GaPSb (Sb fraction 0.25)/GaAsP (P fraction 0.1875) interface grown on GaAs(001) | ML-HSE06 + SOC (remark: this method failed a lab check) | CBO (second layer relative to the first layer) -0.2 eV
ZnCdSe (Zn fraction 0.5625)/Zn$_{0.5625}$Cd$_{0.3125}$Mg$_{0.125}$Se interface grown on Zn$_{0.125}$Cd$_{0.875}$Se(001) | ML-HSE06 + SOC (remark: this method failed a lab check) | CBO (second layer relative to the first layer) 0.2 eV
Si$_{0.375}$Ge$_{0.59375}$Sn$_{0.03125}$/Si interface grown on Si$_{0.375}$Ge$_{0.625}$(001) | ML-HSE06 + SOC (remark: this method failed a lab check) | CBO (second layer relative to the first layer) -0.6 eV
InAs/AlGaAs (Al fraction 0.375) interface grown on GaAs(001) | ML-HSE06 + SOC (remark: this method failed a lab check) | CBO (second layer relative to the first layer) 0.9 eV
In$_{0.1875}$Al$_{0.0625}$Ga$_{0.75}$As/Si interface grown on GaAs(110) | ML-HSE06 + SOC (remark: this method failed a lab check) | CBO (second layer relative to the first layer) -0.3 eV
AlPSb (Sb fraction 0.9375)/InGaAs (In fraction 0.9375) interface grown on GaSb(001) | ML-HSE06 + SOC (remark: this method failed a lab check) | CBO (second layer relative to the first layer) -1.4 eV
Si/Si$_{0.875}$Ge$_{0.03125}$Sn$_{0.09375}$ interface grown on Ge(001) | ML-HSE06 + SOC (remark: this method failed a lab check) | CBO (second layer relative to the first layer) 0.2 eV
Ge0.875Sn0.125/Ge0.90625Sn0.09375 on GaSb(001) | ML-HSE06 + SOC (remark: this method failed a lab check) | CBO (second layer relative to the first layer) 0.0 eV